Machine-learning estimates, not calculations

We ran ML-estimated HSE06 on a single La atom replacing Hf adjacent to the Hf monovacancy in monoclinic HfO2 and found that its binding energy (attraction positive) for La_Hf(-1) + v_Hf(-4) → La_Hf–v_Hf(-5) is -0.21 eV.